Estimated by a model fitted to DFT

We ran estimated r2SCAN+rVV10 on I4/mmm Sr<sub>4</sub>As<sub>2</sub>O(001) grown on I-42d SiO<sub>2</sub>(100) and found that its work of separation is 1.72 J/m².